Surrogate-model predictions

According to ML-estimated r2SCAN, Y interstitial with charge +3 in ZrO2 (tetragonal) has a migration barrier of 2.45 eV.
According to estimated HSE06, the Se_O-N_i complex in α-quartz SiO2 (P3221) has an energy gain upon Se_O(0) + N_i(-1) → Se_O–N_i(-1) of 0.24 eV.